Estimates, from a fitted model

Table. ML-estimated volume per atom [Å^3].
InH₂La₆S₄I₄P₂ | 28
KSn₄Te₆ | 33
NaYbNiMoO₆ | 11.5
NbS₈Sn₂ | 23
SrFe₂Ga₄O₁₀ | 11.7
CaBiC₃O₃ | 15.5
indium dihydride | 16.0
H2IrC6Br2N2 | 16.6
Re₃Sb₇ | 22
TlAs | 29
CsH₇MoC₃O₂Cl₆ | 17.2
N2PH6O6 | 9.0
Mg₀.₉₂Ga₁.₈₄Yb₀.₁₆O₄ | 10.4
SmPtPd | 18.8
MnH₈C₃N₂S₆ | 14.5
KTa₄Pt₆ | 17.3
CaSi₂HfO₈ | 12.3
Ba2IrS2.8O1.2 | 22
As₄CuY | 20
LaNi4In (F-43m) | 15.5
Mg₃PH₃Se₂O₁₁ | 11.0
KLi2GdO3 | 13.3
Na7TaAs4 | 25
EuSc₂ | 31